compound; space group; functional; B_0 [GPa]
C13H14CdBr2N2; P2/c; ML-r2SCAN+rVV10; 13.7